ML-r²SCAN+rVV10 with HSE06 band edges gives a substitutional Cl impurity at the S site in SiSeS (No. 65) (remark: further charges may be stable) a charge-state transition level (+/0) referenced to the VBM of 1.6 eV. ML-r²SCAN with HSE06 band edges gives the H interstitial in Ga3AlN4 (No. 8) (in the growth environment that most promotes this defect) (remark: further charges may be stable) an E_form (E_F at midgap) of 2.0 eV. ML-r²SCAN+rVV10 predicts that RbTlIn2Cl8 (No. 148) has a conduction-band effective mass of 0.8 m₀. ML-r²SCAN gives Ag8AlSn2 (No. 2) a predicted bandgap energy of 0.0 eV. ML-r²SCAN predicts that BaHgCr2O8 (R-3) has a conduction-band effective mass of 4 m₀. ML-r²SCAN predicts that V10Ga3Mo2C5 (No. 65) has a ħω_p of 2.5 eV. ML-r²SCAN+rVV10 predicts that Tl4NpSe4 (No. 12) has a shear modulus μ of 12 GPa. ML-r²SCAN with HSE06 band edges predicts that a Na vacancy defect in NaNd(SeO4)2 (No. 2) (remark: further charges may be stable; 4f levels left out) has a charge-state transition level (0/-) referenced to the VBM of 1.5 eV.